Estimates from a network trained on simulations for possibly hypothetical materials (not first-principles results)

We ran ML-r²SCAN on K₅Rb₈Pb₃Br₃O₈ (Pbcn, No. 60) and found that its predicted direct band gap with SOC is 2.6 eV.
When NaTmMo₂O₈ (P4/nnc, No. 126) is calculated with ML-HSE06 (remark: 4f levels left out), the predicted direct band gap with SOC is 4.8 eV.